Estimates, from a fitted model

For each compound: ML-estimated Debye temperature [kelvins]; ML-estimated volume per atom [Å³]; ML-estimated melting point [K]; ML-estimated Young's modulus [GPa]; ML-estimated formation enthalpy [eV/atom]
MnBi3Cr (Cmmm) = 140, 24.8, 814, 44.3, -0.05
BaCr2Cd2As4 = 220, 22.5, 1343, 78, -0.48
Pb3Nb6Se11 = 200, 22.9, 1601, 85, -0.90
Ca0.84Sr0.16Pd3P = 240, 16.96, 1464, 120, -0.85
CeFe2B2 = 440, 12.58, 1700, 195, -0.43
CeGeMg = 280, 24.5, 1642, 94, -0.69
Tb3Mn5O12 (Ia-3d) = 490, 11.68, 1974, 188, -2.82
NiN2Sb = 420, 12.15, 1179, 186, 0.23
ErGaNi2P2Pd2 = 300, 14.64, 1392, 147, -0.81
Al4HfW2 = 400, 16.04, 2027, 242, -0.28
ErCoO2 = 350, 12.71, 2061, 158, -2.65
Sr2Cd2CuP2O2 (I4/mmm) = 270, 18.23, 1454, 101, -1.39
Sn2NiPt = 260, 18.23, 1330, 137, -0.45
SbPtAu2 = 150, 18.15, 1029, 65, -0.14
Bi2Cu = 150, 24.6, 628, 50.1, 0.05
K2Cu3S4 = 260, 20.7, 959, 45.9, -0.67